Surrogate-model predictions

{"compound": "zinc-blende InP", "space_group": "F-43m", "system": "Li on In's site next to interstitial Co", "method": "estimated HSE06", "remark": "shallow levels aren't counted", "transition level above valence band (+1/0) [eV]": 0.28}
{"compound": "MgO", "system": "pair made of rhenium at the magnesium position and gallium at the magnesium position", "method": "ML-estimated HSE06", "binding energy (positive if they attract) (Ga_Mg(-1) + Re_Mg(-1) → Ga_Mg–Re_Mg(-2)) [eV]": 0.37}
{"compound": "monoclinic Ga2O3", "system": "pair made of a gallium-site vacancy and tellurium at the oxygen position", "method": "estimated HSE06", "remark": "shallow levels aren't counted", "transition level above valence band (-1/-3) [eV]": 3.31}
{"compound": "monoclinic ZrO2", "space_group": "P21/c", "system": "Sr on Zr's site next to interstitial C", "method": "ML-predicted HSE06", "remark": "shallow levels aren't counted", "transition level above valence band (-1/-2) [eV]": 3.48}
{"compound": "NiSi", "space_group": "Pnma", "system": "Co migration by the vacancy mechanism, orthorhombic, on Si's site, paired with a vacancy of Si", "method": "ML-r2SCAN", "migration barrier [eV]": 1.79}
{"compound": "hexagonal La2O3", "space_group": "P-3m1", "system": "W on La's site next to interstitial C", "method": "ML-predicted HSE06", "remark": "shallow levels aren't counted", "transition level above valence band (-1/-2) [eV]": 4.54}
{"compound": "monoclinic HfO2", "space_group": "P21/c", "system": "Mo on Hf's site next to interstitial H", "method": "estimated HSE06", "binding energy (positive if they attract) (Mo_Hf(+1) + H_i(+1) → Mo_Hf–H_i(+2)) [eV]": -0.19}
{"compound": "rhombohedral LaAlO3", "space_group": "R-3c", "system": "C on La's site next to interstitial Be", "method": "surrogate HSE06", "remark": "shallow levels aren't counted", "transition level above valence band (-4/-5) [eV]": 5.2}
{"compound": "4H-SiC", "system": "pair made of palladium at the silicon position and boron at the silicon position", "method": "ML-HSE06", "binding energy (positive if they attract) (B_Si(-1) + Pd_Si(-2) → B_Si–Pd_Si(-3)) [eV]": -0.71}
{"compound": "ZnSe", "system": "pair made of interstitial chromium and iron at the zinc position", "method": "surrogate HSE06", "binding energy (positive if they attract) (between neutral defects) [eV]": 0.39}
{"compound": "C", "space_group": "Fd-3m", "system": "As migration by the interstitial mechanism, diamond-cubic, charge 0", "method": "estimated r2SCAN", "migration barrier [eV]": 4.16}
{"compound": "alpha-Al2O3", "system": "pair made of interstitial cobalt and titanium at the aluminum position", "method": "ML-predicted HSE06", "binding energy (positive if they attract) (Ti_Al(-1) + Co_i(+1) → Ti_Al–Co_i(0)) [eV]": 1.34}
{"compound": "low quartz (SiO2)", "system": "pair made of lutetium at the silicon position and gallium at the oxygen position", "method": "surrogate HSE06", "remark": "shallow levels aren't counted", "transition level below conduction band (+2/+1) [eV]": 5.38}
{"compound": "2H-MoS2", "space_group": "P63/mmc", "system": "N on S's site next to interstitial Mn", "method": "ML-estimated HSE06", "binding energy (positive if they attract) (N_S(-1) + Mn_i(+2) → N_S–Mn_i(+1)) [eV]": 1.53}
{"compound": "ZnO", "space_group": "P63mc", "system": "Ti migration by the interstitial mechanism, wurtzite, charge +1", "method": "ML-r2SCAN", "migration barrier [eV]": 1.03}
{"compound": "HfSiO4", "space_group": "I41/amd", "system": "K on Hf's site next to interstitial Be", "method": "estimated HSE06", "remark": "shallow levels aren't counted", "transition level above valence band (+1/0) [eV]": 0.98}
{"compound": "CoSi2", "space_group": "Fm-3m", "system": "Pt migration by the vacancy mechanism, fluorite-type, on Si's site, paired with a vacancy of Si", "method": "ML-estimated r2SCAN", "migration barrier [eV]": 1.88}
{"compound": "BAs", "space_group": "F-43m, #216", "system": "germanium hopping between interstitial positions, zinc-blende, q = +1", "method": "ML-r2SCAN", "migration barrier [eV]": 1.71}
{"compound": "wurtzite GaN", "space_group": "P63mc", "system": "Be on Ga's site next to Si on N's site", "method": "ML-predicted HSE06", "binding energy (positive if they attract) (between neutral defects) [eV]": 2.11}
{"compound": "Si", "system": "pair made of interstitial manganese and interstitial copper", "method": "ML-estimated HSE06", "remark": "shallow levels aren't counted", "transition level above valence band (+2/+1) [eV]": 0.52}
{"compound": "zinc blende SiGe", "system": "pair made of interstitial nitrogen and boron at the silicon position, ordered alloy phase", "method": "ML-estimated HSE06", "binding energy (positive if they attract) (Fermi level at mid-gap) [eV]": 0.55}
{"compound": "SnO2", "space_group": "P42/mnm", "system": "W migration by the interstitial mechanism, rutile, charge +5", "method": "surrogate HSE06", "migration barrier [eV]": 1.43}
{"compound": "Ge", "space_group": "Fd-3m", "system": "Br migration by the vacancy mechanism, diamond-cubic, on Ge's site, paired with a vacancy of Ge, charge +1", "method": "ML-HSE06", "migration barrier [eV]": 1.64}
{"compound": "cubic Y2O3", "space_group": "Ia-3", "system": "Te on O's site next to interstitial Cl", "method": "ML-predicted HSE06", "remark": "shallow levels aren't counted", "transition level below conduction band (+5/+4) [eV]": 5.31}
{"compound": "GaAs", "system": "pair made of rhenium at the gallium position and potassium at the gallium position", "method": "ML-predicted HSE06", "binding energy (positive if they attract) (Fermi level at the conduction band's bottom) [eV]": 0.1}
{"compound": "rutile TiO2", "system": "pair made of zinc at the titanium position and beryllium at the titanium position", "method": "ML-estimated HSE06", "binding energy (positive if they attract) (Be_Ti(0) + Zn_Ti(0) → Be_Ti–Zn_Ti(0)) [eV]": 0.84}
{"compound": "beta-Si3N4", "space_group": "P63/m, #176", "system": "pair made of lutetium at the silicon position and germanium at the silicon position", "method": "ML-predicted HSE06", "remark": "shallow levels aren't counted", "transition level above valence band (0/-1) [eV]": 0.9}
{"compound": "wurtzite AlN", "space_group": "P63mc", "system": "Fe on Al's site next to interstitial H", "method": "ML-predicted HSE06", "binding energy (positive if they attract) (Fe_Al(0) + H_i(+1) → Fe_Al–H_i(+1)) [eV]": 0.27}
{"compound": "BN", "space_group": "F-43m", "system": "Fe on B's site next to Ta on B's site", "method": "ML-estimated HSE06", "remark": "shallow levels aren't counted", "transition level above valence band (+2/+1) [eV]": 2.15}
{"compound": "alpha-BeO", "system": "pair made of a beryllium-site vacancy and lithium at the beryllium position", "method": "ML-predicted HSE06", "remark": "shallow levels aren't counted", "transition level above valence band (-1/-2) [eV]": 2.61}
{"compound": "bixbyite In2O3", "space_group": "Ia-3", "system": "Hf on In's site next to a vacancy of O", "method": "estimated HSE06", "binding energy (positive if they attract) (between neutral defects) [eV]": -0.56}
{"compound": "HfZrO4", "space_group": "Pc", "system": "Sb on Hf's site next to Sc on Hf's site, an ordered alloy", "method": "estimated HSE06", "binding energy (positive if they attract) (between neutral defects) [eV]": 3.73}